According to ML-r2SCAN+rVV10, lithium(110) in contact with Mo-terminated molybdenum monocarbide (0001) (remark: this method failed a lab check) has a W_sep of 2.08 J m-2.

According to ML-r2SCAN+rVV10, Pt3Sn(111) in contact with TiO2-terminated barium titanate (001) (remark: this method failed a lab check) has a W_sep of 1.20 J m-2.

According to ML-r2SCAN+rVV10, cobalt(0001) in contact with yttrium disilicate (111) (remark: this method failed a lab check) has a W_sep of 1.06 J m-2.

At the ML-r2SCAN+rVV10 level, scandium(0001) in contact with palladium silicide (0001) (remark: this method failed a lab check) shows a W_sep of 3.67 J m-2.

At the ML-r2SCAN+rVV10 level, cobalt(0001) in contact with C49-structured titanium disilicide (111) (remark: this method failed a lab check) shows a W_sep of 3.62 J m-2.

At the ML-r2SCAN+rVV10 level, copper(001) in contact with dimolybdenum carbide (110) (remark: this method failed a lab check) shows a W_sep of 3.47 J m-2.

According to ML-r2SCAN+rVV10, NiAl(110) on TaN-ended TaN(10−11) (tungsten carbide structure) (remark: this method failed a lab check) has a W_sep of 2.85 J m-2.

At the ML-r2SCAN+rVV10 level, gallium(010) in contact with Al-terminated aluminum diboride (10−14) (remark: this method failed a lab check) shows a W_sep of 1.93 J m-2.

At the ML-r2SCAN+rVV10 level, cadmium(0001) in contact with baddeleyite-structured zirconia(001) (remark: this method failed a lab check) shows a W_sep of 0.56 J m-2.

According to ML-r2SCAN+rVV10, molybdenum(110) in contact with Ca-terminated calcium stannate (010) (remark: this method failed a lab check) has a W_sep of 1.35 J m-2.

According to ML-r2SCAN+rVV10, Ir(111) on TaB(101) (CrB structure) (remark: this method failed a lab check) has a W_sep of 5.01 J m-2.

At the ML-r2SCAN+rVV10 level, Ta(110) on YSi(111) (CrB structure) (remark: this method failed a lab check) shows a W_sep of 3.24 J m-2.